Properties predicted by machine learning for materials that may not exist (not calculations)

Ca2Au4Pa3 [No. 12] was studied in ML-r2SCAN+rVV10, where its B0 equals 86 GPa.